Approximate values from a learned model for possibly hypothetical materials.

formula  space group  functional  elastic tensor component C44 [GPa]
Ni2Pt3Zn4Sn  P-4m2  ML-r2SCAN  60.7